| compound | space group | case | theory | remark | result |
|---|---|---|---|---|---|
| Zn7Y6SF30 | R-3 | - | ML-r²SCAN shifted to the HSE06 gap | - | refractive index at long wavelengths 1.590 |
| Zr3AlB4 | Pmmm | - | ML-DFT (r2SCAN) | - | colour CIELAB (L*) 75.8 |
| PdMg3La | Cmmm | - | ML-DFT (r2SCAN) | - | width of hyperbolic range 0.000 eV |
| Ni2Bi2O5 | P2_1 | - | ML-r²SCAN+U | - | net magnetic moment 0.000 μB/atom |
| U3Zr2Sr4CsO15 | R-3m | - | ML-r²SCAN+U shifted to the HSE06 gap | - | direct absorption at 589 nm 0.1 per μm |
| HfTiO4 | I41md | - | ML-r²SCAN shifted to the HSE06 gap | - | refractive index at 589 nm (along c) 2.38 |
| Al2CO5 | P-1 | - | ML-DFT (r2SCAN) | - | hole polaron binding 457 meV |
| Sb3ScGeS7 | P63 | at 300 K | ML-DFT (r2SCAN) | - | heat capacity weighted anharmonic linewidth percent of frequency 3.02 |
| Cu2Pa2SrTe2I10 | P4_2/nnm | - | ML-r²SCAN+rVV10 | - | density 5.31 g/cm³ |
| ZrLaBr5 | P2_1/m | - | ML-r²SCAN+rVV10 | - | net magnetic moment 0.000 μB/atom |
| SiC | P3m1 | P on C's site, in the growth that favours it most | ML-r²SCAN with HSE06 band edges | further charges may be stable | formation energy with Fermi level at valence band top (charge +1) -0.04 eV |
| RhV2Zr2 | I4/mmm | - | ML-DFT (r2SCAN) | - | highest plasma frequency 3.12 eV |
| Y2Te | Pnma | - | ML-DFT (r2SCAN) | - | predicted band gap with spin-orbit coupling 0.00 eV |
| Sn4Ag2FeAs3Se3O4 | R-3m | - | ML-r²SCAN+rVV10 | - | isochoric specific heat at 298 K 0.305 J/(g K) |
| fluorite-type DyH2(111) on a cubic CaF2(111) substrate | - | - | ML-r²SCAN+rVV10 | - | interface dipole 1.00 eV |
| Sr6LuP5O20 | I-4c2 | - | ML-DFT (r2SCAN) | - | largest longitudinal e 0.26 C/m² |